Machine-learning estimates for known or invented materials (not calculations)

ML-r2SCAN+rVV10 with HSE06 band edges gives monolayer ZrNCl on Fe(110) (remark: this method failed a lab check) an n-SBH of 0.07 eV. ML-r2SCAN+rVV10 with HSE06 band edges predicts that the Sb(01-12)–Bi2Se3 monolayer interface (remark: this method failed a lab check) has an n-SBH of -0.73 eV. ML-r2SCAN+rVV10 with HSE06 band edges predicts that monolayer WSSe (S side down) on NiTe2 (remark: this method failed a lab check) has an n-SBH of 0.64 eV. ML-r2SCAN+rVV10 with HSE06 band edges gives the Sn(100)–BiOCl monolayer interface (remark: this method failed a lab check) an n-SBH of -0.23 eV. ML-r2SCAN+rVV10 with HSE06 band edges gives the AuIn2(111)–GaTe monolayer interface (remark: this method failed a lab check) an n-SBH of 0.59 eV. ML-r2SCAN+rVV10 with HSE06 band edges predicts that the PtTe–HfS2 monolayer interface (remark: this method failed a lab check) has an n-SBH of 0.28 eV. ML-r2SCAN+rVV10 with HSE06 band edges gives the W(100)–SnS2 monolayer interface (remark: this method failed a lab check) an n-SBH of 0.70 eV. ML-r2SCAN+rVV10 with HSE06 band edges predicts that the ZrSiS–InSe monolayer interface (remark: this method failed a lab check) has an n-SBH of 0.72 eV. ML-r2SCAN+rVV10 with HSE06 band edges gives the ZrSiSe–BiOCl monolayer interface (remark: this method failed a lab check) an n-SBH of 0.22 eV. ML-r2SCAN+rVV10 with HSE06 band edges predicts that the ZrSiTe–GeS monolayer interface (remark: this method failed a lab check) has an n-SBH of 1.72 eV. ML-r2SCAN+rVV10 with HSE06 band edges gives the NiSi2(111)–HfS2 monolayer interface (remark: this method failed a lab check) an n-SBH of 0.35 eV. ML-r2SCAN+rVV10 with HSE06 band edges gives the WSi2(110)–SnS2 monolayer interface (remark: this method failed a lab check) an n-SBH of 0.37 eV. ML-r2SCAN+rVV10 with HSE06 band edges gives the HfTe2–GaTe monolayer interface (remark: this method failed a lab check) an n-SBH of 1.28 eV. ML-r2SCAN+rVV10 with HSE06 band edges gives the Fe(110)–PdS2 monolayer interface (remark: this method failed a lab check) an n-SBH of 0.92 eV. ML-r2SCAN+rVV10 with HSE06 band edges gives the Ta2Se–PtS2 monolayer interface (remark: this method failed a lab check) an n-SBH of 0.45 eV. ML-r2SCAN+rVV10 with HSE06 band edges gives the Cu(100)–MoSi2N4 monolayer interface (remark: this method failed a lab check) an n-SBH of 0.13 eV. ML-r2SCAN+rVV10 with HSE06 band edges predicts that the PdBi2–MoSi2N4 monolayer interface (remark: this method failed a lab check) has an n-SBH of 0.16 eV. ML-r2SCAN+rVV10 with HSE06 band edges predicts that the Ir(111)–BiOBr monolayer interface (remark: this method failed a lab check) has an n-SBH of 0.02 eV. ML-r2SCAN+rVV10 with HSE06 band edges predicts that the Sb(01-12)–BiOBr monolayer interface (remark: this method failed a lab check) has an n-SBH of -0.29 eV. ML-r2SCAN+rVV10 with HSE06 band edges gives the CoSi2(111)–SnSe2 monolayer interface (remark: this method failed a lab check) an n-SBH of -0.02 eV. ML-r2SCAN+rVV10 with HSE06 band edges predicts that the PtTe2–PdSe2 monolayer interface (remark: this method failed a lab check) has an n-SBH of 0.77 eV. ML-r2SCAN+rVV10 with HSE06 band edges gives the Ag(111)–GaS monolayer interface (remark: this method failed a lab check) an n-SBH of 0.46 eV. ML-r2SCAN+rVV10 with HSE06 band edges predicts that monolayer MoS2 on ZrSiSe (remark: this method failed a lab check) has an n-SBH of 0.81 eV. ML-r2SCAN+rVV10 with HSE06 band edges predicts that the Au(111)–WSi2N4 monolayer interface (remark: this method failed a lab check) has an n-SBH of 1.56 eV.